# Predictions of a model fitted to DFT for materials that may not exist

We ran ML-r2SCAN+rVV10 on the (101) surface of LaSi3As5 (Cmcm) and found that its work function φ is 4.6 eV.
We ran ML-r²SCAN on triclinic CeAl9Sn6B14C(101) surface (P1, No. 1) and found that its work function φ is 4.3 eV.